ML-r2SCAN+rVV10 predicts that ordered K0.75Rb0.25Mg0.75Zn0.25ScS3 (space group P2_1, monoclinic) has a hole mass of 1.28 m_e.
ML-r²SCAN predicts that RbMgB3H12 (space group P-1, triclinic) has a hole mass of 5.6 m_e.
ML-r²SCAN predicts that Na2TiN2 (space group Ibam) has a hole mass of 1.13 m_e.
ML-r²SCAN gives BaSi2B2O8 (space group P-3, trigonal) a hole mass of 6.2 m_e.
ML-r²SCAN predicts that AgYPoO (space group P4/nmm, tetragonal) has a hole mass of 0.40 m_e.
ML-r2SCAN+rVV10 gives Pu2FrCl7 (space group Cmmm, orthorhombic) a hole mass of 25.7 m_e.
ML-r2SCAN+U predicts that Zn2MnF6 (space group R3) has a hole mass of 9.3 m_e.
ML-r²SCAN gives KInF4 (space group Cmmm, orthorhombic) a hole mass of 5.2 m_e.